| crystal | method | remark | static dielectric constant |
|---|---|---|---|
| amorphous Si0.7Mg0.3O0.46N0.82 | ML-r2SCAN meta-GGA | a learned potential made the glass | 9 |
| amorphous SiO2-Ga2O3 (molar ratio 85.1:14.9) | ML-r2SCAN meta-GGA | a learned potential made the glass | 4.9 |
| amorphous Bi2O3-ZrO2-GeO2-SiO2 (molar ratio 21.2:37.6:31.5:9.7) | ML-r2SCAN meta-GGA | a learned potential made the glass | 18 |
| amorphous Al2O3-HfO2-Y2O3-ZrO2 (molar ratio 54.5:22.8:8.1:14.6) | ML-r2SCAN meta-GGA | a learned potential made the glass | 12 |
| amorphous Fe oxynitride with 20% N | ML-r2SCAN meta-GGA | a learned potential made the glass | 16 |
| amorphous Si0.19C0.37H0.44 (1.772 g/cm3) | ML-r2SCAN meta-GGA | a learned potential made the glass | 5.1 |
| amorphous Sn42In39S19 oxide | ML-r2SCAN meta-GGA | a learned potential made the glass | 13 |
| amorphous Si0.74N0.11H0.15 (2.337 g/cm3) | ML-r2SCAN meta-GGA | a learned potential made the glass | 15 |
| amorphous B2O3-BaO (molar ratio 49.3:50.7) | ML-r2SCAN meta-GGA | a learned potential made the glass | 9 |
| amorphous Hf0.72La0.19Al0.09O1.01N0.57 | ML-r2SCAN meta-GGA | a learned potential made the glass | 23 |
| amorphous As60H28N12 at 1.966 g/cm³ | ML-r2SCAN meta-GGA | a learned potential made the glass | 13 |
| amorphous Ta51Hf43Zr6 oxide | ML-r2SCAN meta-GGA | a learned potential made the glass | 19 |